Surrogate-model predictions for possibly hypothetical materials (not calculations).

In$_{3}$LiSb$_{2}$Te$_{2}$ [P$\bar{4}$m2, #115]; ML-HSE06, on the structure from HSEsol; electronic permittivity in HSE06: 9
CuSc/amorphous HfO$_{2}$, interfacial oxygen 4.5 nm⁻²; ML-r2SCAN meta-GGA (remark: a learned potential made the glass); unrelaxed work of separation: 3.9 J/m²
Al$_{15}$C$_{8}$Ru [P3m1, #156]; ML-r2SCAN meta-GGA; mean linear thermal expansion at 300 K: 7 ppm/K
F$_{6}$Ge$_{3}$O$_{2}$ [C2/c, #15]; ML-HSE06 hybrid DFT; formation energy: -2.1 eV/atom
Fe$_{2}$In$_{4}$O$_{14}$Pb [P$\bar{1}$, #2], (001) surface, from the bulk band edges; ML-HSE06 hybrid DFT; ionization energy: 7.2 eV
Bi(0001) bonded to LaScO$_{3}$(010); ML-r²SCAN+rVV10 with HSE06 band edges; electron barrier: 2.9 eV
I$_{4}$Sc [P$\bar{1}$, #2], (011) surface; ML-r2SCAN meta-GGA; surface energy: 0.1 J/m2
V(110) on AlN(11−20) (wurtzite structure); ML-r²SCAN+rVV10 with HSE06 band edges; electron barrier: 2.4 eV
BCNiTi$_{3}$ [P$\bar{3}$m1, #164]; ML-r2SCAN meta-GGA; bulk modulus: 179 GPa
triclinic C3H2AgN3O3 [#2]; ML-r²SCAN+rVV10; mean electron effective mass: 5 m_e
CuIr$_{4}$Y$_{3}$ [P4/mmm, #123], (110) surface; ML-r2SCAN meta-GGA; work function: 3.8 eV
C$_{3}$CrN$_{2}$Ti$_{4}$Zr$_{6}$ [P$\bar{4}$m2, #115], C vacancy (V$_{C}$) diffusion, path: the easiest; ML-r²SCAN on a learned potential's paths; migration barrier: 3.3 eV
BiIrNiO$_{6}$ [P4$_{2}$nm, #102]; ML-r2SCAN meta-GGA; plasma frequency: 0.3 eV
BCoFe [Fmmm, #69]; ML-DFT (PBEsol); phonon-limited resistivity at 300 K: 15 μΩ cm
amorphous Sr52S48 oxide; ML-r²SCAN+rVV10 (remark: a learned potential made the glass); formation energy: -2.6 eV/atom
ClCuNdO$_{3}$Ra [P4/nmm, #129]; ML-r²SCAN and HSE06; electronic permittivity: 4.2
Ga solute in W at 550 K; ML-r2SCAN meta-GGA; free energy of segregation to grain boundaries: -1.0 eV
largely disordered LaTc/amorphous Al$_{2}$O$_{3}$; ML-r2SCAN meta-GGA (remark: a learned potential made the glass); unrelaxed work of separation: 3.3 J/m²
Si$_{26.7}$Sr$_{16.4}$O$_{31.3}$N$_{25.6}$ glass; ML-r²SCAN with HSE06's shift (remark: a learned potential made the glass; this method failed a lab check); predicted Tauc gap: 4.6 eV
C$_{14}$H$_{16}$As$_{2}$O$_{8}$Zn [P$\bar{1}$, #2], (120) surface, from the bulk band edges; ML-HSE06 hybrid DFT; ionization energy: 6.9 eV
Sc2S3 [Immm], (010) surface; ML-r²SCAN+rVV10; surface energy: 0.6 J/m2
BaFGaO$_{4}$Sr$_{2}$ [I4/mcm, #140], La$_{Sr}$ center, under the most favorable growth conditions for the defect; ML-r²SCAN with HSE06 band edges (remark: further charges may be stable); formation energy with Fermi level in mid gap: -0.3 eV
junction between AlAsSb (Sb fraction 0.8125) and AlAsSb (Sb fraction 0.5), pseudomorphic on InP(110); ML-HSE06+SOC (remark: this method failed a lab check); electron barrier from the first layer into the second: 0.1 eV
SnP4Te [P2/m]; ML-r²SCAN+rVV10; bulk modulus: 34 GPa
Ca$_{2}$O$_{8}$SrTa [C2/c, #15]; ML-r2SCAN meta-GGA; formation energy: -2.6 eV/atom
NbP$_{2}$S glass; ML-r²SCAN+rVV10 (remark: a learned potential made the glass); formation energy: -0.5 eV/atom
Si-Bi-Hf-O glass (cation ratio Si:Bi:Hf = 60:28:12); ML-r²SCAN+rVV10 (remark: a learned potential made the glass); formation energy: -2.7 eV/atom
Ta$_{2}$O$_{5}$(110)/Ga$_{4}$Te$_{3}$(010) (Pnnm) heterojunction; ML-r²SCAN+rVV10 with HSE06 band edges; valence offset (film less substrate): -3.6 eV
germanium-tellurium-selenium glass (46 at.% Ge, 19 at.% Te and 35 at.% Se); ML-r²SCAN with HSE06's shift (remark: a learned potential made the glass; this method failed a lab check); predicted Tauc gap: 0.6 eV
Al$_{4}$Se$_{8}$Ti [R3m, #160]; ML-HSEsol; predicted band gap: 0.8 eV
In$_{4}$NbZr [C2/m, #12]; ML-r²SCAN+rVV10; formation energy: -0.2 eV/atom
LaAg3Ti4O12 [C2/m], neutral O vacancy, O-rich; ML-r2SCAN meta-GGA; formation energy: 1.1 eV